- francium cerium silver telluride Fr₂CeAg₂Te₄ [C2/m]: ML-r2SCAN and r2SCAN+rVV10 low-frequency dielectric constant 13
- a-Sc₀.₇₄P₀.₂₆O₀.₇₅₅N₀.₆₇: ML-r2SCAN with HSE06's shift (remark: a learned potential made the glass; this method failed a lab check) estimated Tauc optical gap 3.8 eV
- BeCoOS [Cmcm], (130) surface, from the bulk band edges: ML-r²SCAN ionization energy 5.5 eV
- CaSe (100)/Bi₂O₂Se (103) interface: ML-r2SCAN+rVV10 with HSE06 band edges Ev(CaSe) - Ev(Bi₂O₂Se) 0.2 eV
- MnAs₃V₈O₂₈ [R3̄]: ML-r²SCAN ΔHf -2.1 eV atom⁻¹
- rubidium lead mercury sulfide Rb₂PbHgS₄ [I4̄2m]: ML-r²SCAN electronic dielectric permittivity εel (r2SCAN meta-GGA) 5.2
- Sr₄P₂O (110)/ZnSnF₆ (011̄2) interface: ML-r2SCAN+rVV10 with HSE06 band edges Ev(Sr₄P₂O) - Ev(ZnSnF₆) 5.9 eV
- amorphous 43.4CaO·18.1Al₂O₃·36.1SiO₂·2.4B₂O₃: ML-r2SCAN+rVV10 (remark: a learned potential made the glass) ΔEf -3.2 eV atom⁻¹